# Properties predicted by machine learning for materials that may not exist (not simulated directly)

ML-DFT-r2SCAN predicts that As1 Mg1 O6 Sb1 (space group P-31c) has an electron–LO-phonon coupling constant α_e of 1.50. ML-DFT-r2SCAN gives Cl1 In3 Na4 O12 Si3 (space group P-43n) an electron–LO-phonon coupling constant α_e of 2.85.